Learned estimates of DFT results for known or invented materials

Crystal, Method, Remark, Electron barrier from the first layer into the second [eV]
Zn0.875Cd0.125Se/In0.1875Al0.8125As0.4375P0.5625 on GaAs(001), ML-HSE06 with spin–orbit coupling, this method failed a lab check, 0.15